Estimates for ideal, clean interfaces

Calculations on α-CdP2(100)/orthorhombic BaPdS2(010) with surrogate r2SCAN+rVV10 yield an interfacial work of separation of 0.78 J/m^2.

Calculations on rhombohedral KLaTe2(01-12)/orthorhombic Mg2SiO4(100) with surrogate r2SCAN+rVV10 yield an interfacial work of separation of 0.4 J/m^2.

Calculations on fcc Rh(111)/cubic SrTl(111) with surrogate r2SCAN+rVV10 yield an interfacial work of separation of 2.81 J/m^2.

Calculations on Pnma ZrGe(001) on Pm-3n V3Ge(110) with surrogate r2SCAN+rVV10 yield an interfacial work of separation of 3.33 J/m^2.

With surrogate r2SCAN+rVV10, we obtain for MAX-phase Ti2GaN(0001)/monoclinic ZrTe3(001) an interfacial work of separation of 2.36 J/m^2.

With surrogate r2SCAN+rVV10, we obtain for tetragonal YSi2(001)/hexagonal VP(10-10) an interfacial work of separation of 2 J/m^2.

Calculations on cubic MgAl2O4(110)/trigonal Si3N4(10-10) with surrogate r2SCAN+rVV10 yield an interfacial work of separation of 3.31 J/m^2.

Calculations on P63/mmc Mg(10-10) on Fm-3m ZrB12(110) with surrogate r2SCAN+rVV10 yield an interfacial work of separation of 2.55 J/m^2.

Calculations on fcc Au(111)/hcp Tl(10-10) with surrogate r2SCAN+rVV10 yield an interfacial work of separation of 1.5 J/m^2.

With surrogate r2SCAN+rVV10, we obtain for orthorhombic Ni3B(001)/γ′-Cu3Al(100) an interfacial work of separation of 3.91 J/m^2.

Calculations on L10 NbIr(101)/rhombohedral AlF3(0001) with surrogate r2SCAN+rVV10 (remark: this method failed a lab check: work of separation) yield an interfacial work of separation of 1.35 J/m^2.

With surrogate r2SCAN+rVV10, we obtain for fcc Au(100)/tetragonal ZrO2(001) (remark: this method failed a lab check: work of separation) an interfacial work of separation of 0.65 J/m^2.